Machine-learning estimates, not calculations

Task: estimate the ML-estimated HSE result for F on O's site next to interstitial Mn in hexagonal La2O3 (P-3m1) (remark: shallow levels aren't counted).
Answer: transition level ε(0/+1) measured from the VBM 4.1 eV

Task: estimate the ML-predicted HSE result for Cl on C's site next to O on C's site in 3C-SiC (F-43m).
Answer: pair binding energy (E_F at midgap, energy cost of separating the pair) -0.79 eV

Q: What does ML-estimated HSE give for a Ga antisite on the As site adjacent to a C interstitial defect in zinc-blende GaAs?
A: The pair binding energy ((Ga_As-Cᵢ)⁰ formed from Ga_As⁰ + Cᵢ⁰, energy cost of separating the pair) is 1.87 eV.

Task: estimate the estimated r²SCAN result for Mn hopping between interstitial positions in zinc-blende ZnSe (neutral).
Answer: migration barrier 0.38 eV

Task: estimate the ML-predicted HSE result for Sc replacing Zn adjacent to a K interstitial defect in zinc-blende ZnTe.
Answer: pair binding energy ((Sc_Zn-Kᵢ)⁺² formed from Sc_Zn⁺¹ + Kᵢ⁺¹, energy cost of separating the pair) -0.16 eV

Q: What does ML-estimated r²SCAN give for W hopping between interstitial positions in rutile SnO₂ (+4 charge state)?
A: The migration barrier is 1.48 eV.

Q: What does ML-predicted HSE give for Ga replacing Al adjacent to a Fe interstitial defect in alpha-Al₂O₃?
A: The pair binding energy (E_F at midgap, energy cost of separating the pair) is 0.1 eV.

Q: What does ML-HSE give for Re replacing Mg adjacent to a K interstitial defect in rock-salt MgO?
A: The pair binding energy ((Re_Mg-Kᵢ)⁰ formed from Re_Mg⁻¹ + Kᵢ⁺¹, energy cost of separating the pair) is 0.76 eV.

Task: estimate the ML-estimated HSE result for F on O's site next to In on Zr's site in HfZrO4 (Pc) (an ordered alloy) (remark: shallow levels aren't counted).
Answer: transition level ε(0/+1) measured from the VBM 0.46 eV

Task: estimate the ML-predicted HSE result for Be replacing B adjacent to Sn replacing B in h-BN (P6₃/mmc, No. 194).
Answer: pair binding energy (neutral pair from neutral constituents, energy cost of separating the pair) 4.12 eV

Task: estimate the ML-r²SCAN result for vanadium migration by the interstitial mechanism in ZrSiO4 (I41/amd) (zircon-type, charge +3).
Answer: migration barrier 0.71 eV

Q: What does surrogate HSE give for Te replacing O adjacent to a H interstitial defect in m-HfO₂ (remark: shallow levels aren't counted)?
A: The transition level ε(+3/+5) measured down from the CBM is 4.64 eV.

Task: estimate the surrogate HSE result for Ni on Ti's site next to interstitial H in rutile TiO2 (P42/mnm).
Answer: pair binding energy (Fermi level at the host's own trapped hole's level, energy cost of separating the pair) 0.17 eV

Task: estimate the ML-estimated r²SCAN result for migration of the Y_Zn–V_Zn pair in zinc-blende ZnS (-1 charge state).
Answer: migration barrier 1.52 eV

Task: estimate the surrogate HSE result for Li replacing In adjacent to Mg replacing In in zinc-blende InP.
Answer: pair binding energy ((Li_In-Mg_In)⁻¹ formed from Li_In⁰ + Mg_In⁻¹, energy cost of separating the pair) 0.2 eV

Q: What does ML-HSE give for C hopping between interstitial positions in zinc-blende BAs (-1 charge state)?
A: The migration barrier is 1.23 eV.

Q: What does ML-predicted HSE give for Fe replacing Ga adjacent to Sn replacing Ga in zinc-blende GaP (F4̄3m, No. 216)?
A: The pair binding energy (E_F at the VBM, energy cost of separating the pair) is 0.05 eV.

Q: What does ML-estimated HSE give for Si replacing Ga adjacent to Ta replacing Ga in CuAu-I ordered InGaAs₂ (P4̄m2, No. 115) (ordered alloy)?
A: The pair binding energy (E_F at the VBM, energy cost of separating the pair) is -0.54 eV.

Task: estimate the estimated HSE result for K replacing In adjacent to Re replacing In in bixbyite In₂O₃ (Ia3̄, No. 206).
Answer: pair binding energy (Fermi level at the host's own trapped hole's level, energy cost of separating the pair) 0.75 eV

Q: What does surrogate HSE give for Ti on Y's site next to interstitial Co in cubic Y2O3 (Ia-3)?
A: The pair binding energy ((Ti_Y-Coᵢ)⁺¹ formed from Ti_Y⁰ + Coᵢ⁺¹, energy cost of separating the pair) is 0.55 eV.

Q: What does surrogate HSE give for S on O's site next to W on Ga's site in InGaZnO4 (P2/m) (an ordered alloy) (remark: shallow levels aren't counted)?
A: The transition level ε(+2/+3) measured from the VBM is 2.01 eV.

Task: estimate the estimated HSE result for Ag replacing Ge adjacent to S replacing O in rutile GeO₂ (P4₂/mnm, No. 136).
Answer: pair binding energy ((Ag_Ge-S_O)⁻² formed from Ag_Ge⁻² + S_O⁰, energy cost of separating the pair) 1.09 eV

Q: What does ML-HSE give for Sr replacing Ga adjacent to a Cr interstitial defect in hexagonal GaN?
A: The pair binding energy (neutral pair from neutral constituents, energy cost of separating the pair) is 3.01 eV.

Task: estimate the estimated HSE result for C replacing O adjacent to the O vacancy in zincite (ZnO) (remark: shallow levels aren't counted).
Answer: transition level ε(+2/+4) measured from the VBM 0.05 eV

Q: What does ML-estimated HSE give for B replacing Si adjacent to Hf replacing Si in α-quartz SiO₂ (P3₂21, No. 154) (remark: shallow levels aren't counted)?
A: The transition level ε(0/+1) measured from the VBM is 0.33 eV.

Task: estimate the surrogate HSE result for Cl on S's site next to Li on W's site in 2H-WS2 (P63/mmc).
Answer: pair binding energy ((Cl_S-Li_W)⁰ formed from Cl_S⁺¹ + Li_W⁻¹, energy cost of separating the pair) 1.74 eV

Q: What does ML-predicted r²SCAN give for Te hopping between interstitial positions in tetragonal SnO (neutral)?
A: The migration barrier is 0.61 eV.

Q: What does estimated r²SCAN give for Ge migration by the interstitial mechanism in Si (Fd-3m) (diamond-cubic, charge +1)?
A: The migration barrier is 0.98 eV.

Q: What does ML-predicted HSE give for As replacing Si adjacent to Au replacing Si in zinc-blende SiGe (ordered alloy)?
A: The pair binding energy ((As_Si-Au_Si)⁻¹ formed from As_Si⁺¹ + Au_Si⁻², energy cost of separating the pair) is 0.62 eV.

Task: estimate the ML-predicted HSE result for B replacing Ca adjacent to Y replacing Ca in cubic CaF₂ (remark: shallow levels aren't counted).
Answer: transition level ε(−2/−1) measured from the VBM 8.81 eV

Task: estimate the ML-HSE result for Al replacing Mo adjacent to the Mo vacancy in 2H-MoS₂.
Answer: pair binding energy (E_F at the VBM, energy cost of separating the pair) 1.17 eV

Q: What does surrogate HSE give for Mn replacing Al adjacent to the Al self-interstitial in wurtzite AlN?
A: The pair binding energy ((Mn_Al-Alᵢ)⁻¹ formed from Mn_Al⁻¹ + Alᵢ⁰, energy cost of separating the pair) is 1.82 eV.